Machine-learning estimates

Task: estimate the ML-r2SCAN+rVV10 result for I4/mmm Ba2SnO4(001) on F-43m ScPtSb(100).
Answer: interface dipole potential step ΔV -2.42 eV

Q: What does ML-r2SCAN+rVV10 give for cubic Ni3Ge(100) on cubic lead sulfide (111)?
A: The interface dipole potential step ΔV is 1.64 eV.

Q: What does ML-r2SCAN+rVV10 give for rhombohedral RbLuO2(10-11) on trigonal strontium metaantimonate (11-20)?
A: The interface dipole potential step ΔV is -3.28 eV.

Task: estimate the ML-r2SCAN+rVV10 result for silica(001) (P41212) on tetragonal Ba4Sb2O(001).
Answer: interface dipole potential step ΔV 2.58 eV

Q: What does ML-r2SCAN+rVV10 give for R-3c ScBO3(10-11) on P42/mnm SnO2(101)?
A: The interface dipole potential step ΔV is -0.87 eV.

Q: What does ML-r2SCAN+rVV10 give for cubic perovskite strontium manganite (100) on orthorhombic germanium monosulfide (100)?
A: The interface dipole potential step ΔV is 1.27 eV.

Q: What does ML-r2SCAN+rVV10 give for cubic strontium titanate (110) on 4H silicon carbide (11-20)?
A: The interface dipole potential step ΔV is -1.49 eV.

Q: What does ML-r2SCAN+rVV10 give for orthorhombic titanium monosilicide (210) on rhombohedral RbYS2(0001), fit 2?
A: The interface dipole potential step ΔV is 2.54 eV.

Task: estimate the ML-r2SCAN+rVV10 result for cubic ruthenium aluminide (110) on cubic indium phosphide (110), fit 2.
Answer: interface dipole potential step ΔV 0.44 eV

Task: estimate the ML-r2SCAN+rVV10 result for trigonal silicon ditelluride (01-11) on rock-salt lead polonide (111).
Answer: interface dipole potential step ΔV 0.47 eV

Task: estimate the ML-r2SCAN+rVV10 result for rhombohedral LiPb(10-11) on scheelite-type calcium tungstate (001).
Answer: interface dipole potential step ΔV -0.23 eV

Task: estimate the ML-r2SCAN+rVV10 result for monoclinic yttrium disilicate (010) on rhombohedral CaSnF6(01-12).
Answer: interface dipole potential step ΔV -1.19 eV

Q: What does ML-r2SCAN+rVV10 give for orthorhombic Pd3Te2(010) on cubic cesium lead fluoride (100)?
A: The interface dipole potential step ΔV is 0.93 eV.

Task: estimate the ML-r2SCAN+rVV10 result for cubic calcium(110) on cubic copper tantalum sulfide (110).
Answer: interface dipole potential step ΔV -0.68 eV

Q: What does ML-r2SCAN+rVV10 give for cubic lead sulfide (100) on rhombohedral nickel chloride (0001)?
A: The interface dipole potential step ΔV is -0.39 eV.

Task: estimate the ML-r2SCAN+rVV10 result for tetragonal Ba2OTe(001) on B1 magnesium oxide (100).
Answer: interface dipole potential step ΔV -0.13 eV

Q: What does ML-r2SCAN+rVV10 give for P63/mmc Os(10-10) on P63/mmc InSe(0001)?
A: The interface dipole potential step ΔV is 0.29 eV.

Q: What does ML-r2SCAN+rVV10 give for F-43m BeTe(111)A on P42/mnm GeO2(110)?
A: The interface dipole potential step ΔV is -0.73 eV.

Q: What does ML-r2SCAN+rVV10 give for rhombohedral KLaO2(10-14) on orthorhombic barium zinc fluoride (110)?
A: The interface dipole potential step ΔV is -1.39 eV.

Q: What does ML-r2SCAN+rVV10 give for cubic iridium triphosphide (110) on rhombohedral indium monoselenide (0001)?
A: The interface dipole potential step ΔV is -0.03 eV.

Q: What does ML-r2SCAN+rVV10 give for orthorhombic SrGd2O4(001) on tetragonal CdZnTe2(100) [zincblende (110)]?
A: The interface dipole potential step ΔV is -0.93 eV.

Task: estimate the ML-r2SCAN+rVV10 result for rhombohedral RbNdSe2(10-14) on cubic sodium selenide (110), fit 3.
Answer: interface dipole potential step ΔV 0.00 eV

Task: estimate the ML-r2SCAN+rVV10 result for Pm-3m CsBr(110) on P42/nmc ZrO2(100), fit 3.
Answer: interface dipole potential step ΔV -0.91 eV

Task: estimate the ML-r2SCAN+rVV10 result for P6222 NbSi2(10-10) on Pm-3m BaSnO3(100).
Answer: interface dipole potential step ΔV -0.16 eV